Surrogate-model predictions

cubic HfN(100) on a cubic PrMg2(111) substrate was studied in ML-predicted r²SCAN+rVV10, where its interfacial work of separation equals 1.8 J/m^2. Within ML-predicted r²SCAN+rVV10, I41md NbP(001) on Pm-3m AuZn(100) is found to have an interfacial work of separation of 3.3 J/m^2.